Values estimated by a neural network for real and hypothetical materials (not calculations)

Task: estimate the ML-r2SCAN+U result for BiMnO6Sb [P-31c].
Answer: zero point energy 68.7 meV/atom

Q: What does ML-r2SCAN+U give for FeO16Re3Zr5 [P-1]?
A: The elastic constant (C11) is 344 GPa.

Q: What does ML-r2SCAN+rVV10 shifted to the HSE06 gap give for Ca8AuSb5 [I-4]?
A: The refractive index at 589 nm (along c) is 3.87.

Task: estimate the ML-DFT (r2SCAN) result for LuMgSb2 [Fm-3m].
Answer: highest phonon frequency 230 cm-1

Task: estimate the ML-r2SCAN+rVV10 shifted to the HSE06 gap result for N28H22Cd3O20Sc4 [P-1].
Answer: direct absorption at 589 nm 0.0 per μm

Task: estimate the ML-DFT (r2SCAN) result for Au2La3P4Ru4Zn2 [P2/c].
Answer: resistivity times mean free path 28.2 ×10⁻¹⁶ Ω m²

Task: estimate the ML-DFT (r2SCAN) result for CaMo2N2 [R-3m].
Answer: bulk over shear modulus 1.78

Q: What does ML-DFT (r2SCAN) give for Al3Pt4U [Pmma]?
A: The interband ε2 (3 eV) is 11.9.